Estimates, from a fitted model

Columns: ML-estimated bulk modulus [GPa]; ML-estimated polycrystalline Young's modulus [GPa]
Re4Pr2O11, 160 185
SmW2, 160 148
PtSb0.3As1.7, 200 218
Ni2FeSe2O9, 90 114
Re6CaIO16Cl15, 15 20.2
Na1.002Al1.0035Ga0.0205Si1.979O6, 140 208
W3Pd2Li (P4132, #213), 220 215
SbAsO, 43 60